Predictions of a model fitted to DFT:

ML-DFT (r2SCAN) gives FrBPO4F (space group Cc, #9) (300 K) a lattice thermal conductivity κ_pure of isotopically pure material of 1.78 W/(m·K).
ML-DFT (r2SCAN) gives YCu2ScO4 (space group R-3m, #166) (300 K) a lattice thermal conductivity κ_pure of isotopically pure material of 14.1 W/(m·K).